Machine-learning estimates for known or invented materials.

We ran ML-r²SCAN on a neutral Sr vacancy in Ru2SrO6 [P-31m, #162] (Sr-rich) and found that its formation energy E_f is 9.71 eV. We ran ML-r2SCAN with hybrid band edges on amorphous Al0.6Zr0.4O1.7 on monolayer WS2 (remark: a learned potential made the glass; this method failed a lab check) and found that its Ec(insulator) - Ec(semiconductor) is 1.74 eV. We ran ML-r2SCAN+rVV10 with HSE06 band edges on I4/mmm Ba2ZrO4(001) on Fm-3m BaTe(100) and found that its Ev(film) - Ev(substrate) is -1.60 eV. When AmLiRb2Cl6 [Fm-3m, #225] is calculated with ML-r2SCAN+rVV10, the effective mass (holes) is 6.1 m0.